Surrogate-model predictions

the triiron silicide (111) (Fm-3m)/gold(111) (Fm-3m) interface was studied in surrogate r2SCAN+rVV10, where its W_sep equals 3.21 J m-2.
Within surrogate r2SCAN+rVV10, the Cr5B3(101) (I4/mcm)/zirconium monosulfide (001) (P4/nmm) interface is found to have a W_sep of 2.26 J m-2.
P4/nmm BiOF(001) on Pbca ZnAs(010) was studied in surrogate r2SCAN+rVV10, where its W_sep equals 0.52 J m-2.
the nickel germanide (101) (Pnma)/Y2BiO2(103) (I4/mmm) interface was studied in surrogate r2SCAN+rVV10, where its W_sep equals 1.55 J m-2.
the osmium(0001) (P6_3/mmc)/Zr5Ge3(10-10) (P6_3/mcm) interface was studied in surrogate r2SCAN+rVV10, where its W_sep equals 4.71 J m-2.
Within surrogate r2SCAN+rVV10, the CaTi2O4(001) (Cmcm)/nickel carbide (01-12) (R-3c) interface is found to have a W_sep of 2.26 J m-2.
R32 Ni3Se2(10-11) on Ibam SiSe2(110) was studied in surrogate r2SCAN+rVV10 (remark: this method failed a lab check: work of separation), where its W_sep equals 0.53 J m-2.
Within surrogate r2SCAN+rVV10, a sodium(110)/Ta-ended ditantalum nitride (10−11) stack (remark: this method has passed no lab check, and failed one on pairs that react) is found to have a W_sep of 1.59 J m-2.